ZrPd2Si5 (I4/mmm)
functional: ML-r²SCAN
predicted band gap: 0.00 eV

Y3Si6N11 (P4bm), (001) surface, from the bulk band edges
functional: ML-HSE06
ionization energy: 4.84 eV

Hf3Ti3Os8Sn2 (Pm-3m)
functional: ML-r²SCAN+rVV10
formation energy: -0.57 eV per atom

SrTi7N10 (Pc), O on N's site, in the growth that favours it most
functional: ML-r²SCAN with HSE06 band edges
remark: further charges may be stable
formation energy with Fermi level in mid gap: -0.84 eV

V(110) on TiSi(210) (FeB structure)
functional: ML-r²SCAN+rVV10
remark: this method failed a lab check
work of separation: 4.14 J/m²

TiRhCuZn (C2/m)
functional: ML-r²SCAN
predicted band gap: 0.00 eV

La4NiAu2 (C2/m)
functional: ML-r²SCAN
formation energy: -0.55 eV per atom

LaRh2 on top of SiGe(110)
functional: ML-r²SCAN with HSE06 band edges
remark: this method failed a lab check
electron barrier: 0.71 eV

NaAg3S2 (Fd-3m), (331) surface, from the bulk band edges
functional: ML-HSE06
ionization energy: 5.50 eV

AgCd2AlO4 (I-42m), Sr replacing Ag (Sr_Ag)
functional: ML-r²SCAN with HSE06 band edges
remark: further charges may be stable
transition level above valence band (+1/0): 1.31 eV

Ga11Sb2As2 (F-43m)
functional: ML-r²SCAN+rVV10
bulk modulus: 57 GPa

amorphous SiO2/HfO2 with a mixed-oxide dipole layer (50% B, 50% Sc, 10.9×10¹⁴ cations/cm²)
functional: ML-r²SCAN
remark: a learned potential made the glass; this method failed a lab check; the HfO2 is largely crystalline
threshold shift: -0.173 V

CsRbCd2BrCl5 (Pmc21)
functional: ML-r²SCAN+rVV10
electron effective mass: 0.37 electron masses

LiLuZn2Te4 (P21)
functional: ML-HSE06
predicted band gap: 2.20 eV

amorphous Si0.64Hf0.24Al0.12O1.94
functional: ML-r²SCAN+rVV10
remark: a learned potential made the glass
formation energy: -3.14 eV/atom

Ru2AlTe (Fm-3m), (110) surface
functional: an ML model of the study of adsorption in HSE06 (starting from r²SCAN's structures)
adsorption energy of H by HSE06: -0.61 eV

Ba11ZnS12 (P4/mmm)
functional: ML-r²SCAN
shear modulus: 23.6 GPa

TiCo4Rh (F-43m)
functional: ML-r²SCAN
phonon-limited resistivity at 300 K: 27.3 μΩ cm

PdCoO2(01-15)/Mo(110)
functional: ML-r²SCAN+rVV10
remark: this method failed a lab check
work of separation: 3.87 J/m²

dibismuth trimolybdenum dodecaoxide (Bi2Mo3O12) (P21/c), Cl replacing O (Cl_O)
functional: ML-HSE06
remark: further charges may be stable
transition level above valence band (+1/0): 2.78 eV

Mg5Sn2Sb8 (I4122), temperature: 300
functional: ML-r²SCAN+rVV10
mean lattice thermal conductivity with one isotope of each element at 300 K by the Boltzmann equation in r2SCAN: 1.78 W/(m K)

KRbAu4S3O2 (P-3m1)
functional: ML-r²SCAN and r²SCAN+rVV10
static dielectric constant: 8.1

Mg3ZnO4 (P4/mmm)
functional: ML-r²SCANh
remark: without LO-TO splitting
highest zone-center phonon: 594 cm⁻¹

film of Na2Te(111) on RuP2(010)
functional: ML-r²SCAN+rVV10 with HSE06 band edges
valence offset (film less substrate): 0.07 eV

I41/amd Sn(100) on Ibam Na3AgO2(001)
functional: ML-r²SCAN+rVV10
remark: this method failed a lab check
work of separation: 0.80 J/m²

a-Ca2La2O5/SiGe3 stack
functional: ML-r²SCAN with hybrid band edges
remark: a learned potential made the glass; this method failed a lab check
electron barrier: 2.14 eV

interface between Rh(001) and LaAlO3(10−14)
functional: ML-r²SCAN+rVV10
remark: this method failed a lab check
work of separation: 1.72 J/m²

CH7CuN9 (C2/c)
functional: ML-r²SCAN+rVV10
shear modulus: 10.4 GPa

Ta4GeSi (P4/mcc)
functional: ML-r²SCAN
bulk modulus: 223 GPa

YPO4(100)/KCuO2(110)
functional: ML-r²SCAN+rVV10
remark: this method failed a lab check
work of separation: 0.61 J/m²

amorphous Si95Mg5 oxynitride with 55% N
functional: ML-r²SCAN+rVV10
remark: a learned potential made the glass
density: 2.79 g/cm³

In2CaO4 (Cmce)
functional: ML-HSE06
electronic permittivity: 3.86